Estimates only: a machine-learned model predicted what each named method would give, and no value below is a calculation or measurement. Some random noise has been added.

[ML-estimated r²SCAN+rVV10] The separation energy per unit area (after relaxation, impurity kept on the side that minimizes the energy) for the interface between W(110) and PtCoO<sub>2</sub>(11-20) (delafossite type) containing zirconium at 13.0 atoms per nm² (remark: this method has passed no lab check, and failed one on pairs that react) is about 4.4 J/m².
The ML-estimated HSE06 result for the pair binding energy for neutral pair from neutral constituents (energy released on pairing) of Cl on Si's site next to interstitial vanadium in diamond cubic Si (Fd-3m) is 2.38 eV.
With the ML-estimated r²SCAN functional, the segregation energy (final minus initial energy as the dopant leaves the semiconductor interior for the best interface site) for interstitial hydrogen placed at the W-on-Si(111) interface (remark: an idealized interface) works out to -1.09 eV.
Result for a complex of a substitutional carbon impurity and a substitutional copper impurity in germanium, ML-estimated HSE06 level, binding energy of the complex (energy released on pairing) for neutral defects: 0.41 eV.
The predicted binding energy (positive if they attract) (between neutral defects) for Ba on Ge's site next to P on Ge's site in diamond-cubic Ge (Fd-3m), using ML-estimated HSE06, is 2.1 eV.
The interfacial segregation energy obtained with ML-estimated r²SCAN for boron on a host lattice site at the interface that Si(111) forms with CrGe (remark: an idealized interface) is -0.3 eV.
What does ML-estimated HSE06 give for the binding energy of the complex (positive = bound) for neutral pair from neutral constituents of Li on Si's site next to Zr on Si's site in diamond cubic Si (Fd-3m)? about 2.7 eV.
With the ML-estimated HSE06 functional, the Eb (> 0 is attractive) for neutral pair from neutral constituents for As on O's site next to P on Ti's site in rutile TiO2 (P42/mnm) works out to about 2.5 eV.
For the aluminum-on-Si substitution at the Si(100) face beneath a layer of CuTe (remark: an idealized interface), the segregation energy (final minus initial energy as the dopant leaves the semiconductor interior for the best interface site) expected from ML-estimated r²SCAN is -1.78 eV.
Turning to diamond cubic Si (Fd-3m) containing an extra scandium atom between lattice sites attached to the Be3V cluster, the ML-estimated HSE06 trap binding energy (last interstitial only, all species neutral, positive if trapped) amounts to about 3.2 eV.
Next is Co on Ge's site next to Pt on Si's site in zinc-blende SiGe (F-43m, an ordered alloy), where ML-estimated HSE06 puts the binding energy of the complex (neutral defects, positive = bound) at 0.1 eV.
With exchange and correlation described by ML-estimated r²SCAN, the relaxed work of separation (cost per unit area of detaching the film, with the impurity on the more favourable face) for the interface between Ag(111) and Ca-terminated CaTiO<sub>3</sub>(010) (orthorhombic perovskite type) containing carbon impurities at 6.9e14 cm⁻² (remark: not checked against measurements) is about 0.6 J/m².
For Ta(110) bonded to TiO2-terminated SrTiO<sub>3</sub>(001) (cubic perovskite type) with 4.0 boron atoms per square nanometre in between (remark: not checked against measurements), ML-estimated r²SCAN gives the relaxed separation work (lower of the values for leaving the impurity on the film or on the substrate) as 2.4 J/m².
